Predictions of a model fitted to DFT (not simulated directly).

- GaZn<sub>2</sub>SrGe (space group Imm2): ML-DFT (r2SCAN) fraction of daylight transmitted by a 10-nm-thick film 19.2 %
- Pd<sub>5</sub>SrAc<sub>4</sub> (space group P4/mmm): ML-DFT (r2SCAN) fraction of daylight transmitted by a 10-nm-thick film 29.4 %
- Ru<sub>12</sub>Sn<sub>2</sub>CoAl<sub>4</sub>Mn (space group R-3m): ML-DFT (r2SCAN) fraction of daylight transmitted by a 10-nm-thick film 16.2 %
- GaMg<sub>3</sub>Sc<sub>4</sub> (space group P4/mmm): ML-DFT (r2SCAN) fraction of daylight transmitted by a 10-nm-thick film 28.8 %
- RuIr<sub>10</sub>Fe<sub>6</sub>Al<sub>11</sub>Sr (space group C2): ML-DFT (r2SCAN) fraction of daylight transmitted by a 10-nm-thick film 22.1 %
- Sr2ZrSi (space group P4/mmm): ML-DFT (r2SCAN) fraction of daylight transmitted by a 10-nm-thick film 38.7 %
- MnCoCu3S8 (space group I4/mmm): ML-DFT (r2SCAN) fraction of daylight transmitted by a 10-nm-thick film 35.7 %
- AlSr<sub>2</sub>S<sub>4</sub> (space group I4/mmm): ML-DFT (r2SCAN) fraction of daylight transmitted by a 10-nm-thick film 94 %
- Y<sub>4</sub>As<sub>2</sub>PS (space group Cmm2): ML-r²SCAN+rVV10 fraction of daylight transmitted by a 10-nm-thick film 50.8 %
- Si<sub>2</sub>Ni<sub>5</sub>Te<sub>16</sub>Pd<sub>2</sub>Rh (space group Pm): ML-r²SCAN+rVV10 fraction of daylight transmitted by a 10-nm-thick film 25.7 %
- Rh<sub>2</sub>Ag<sub>4</sub>Ga<sub>6</sub>In<sub>9</sub>Sr<sub>2</sub>Ba<sub>2</sub> (space group Pmm2): ML-DFT (r2SCAN) fraction of daylight transmitted by a 10-nm-thick film 20.9 %
- RhTe<sub>2</sub> (space group P-3m1): ML-r²SCAN+rVV10 fraction of daylight transmitted by a 10-nm-thick film 22.8 %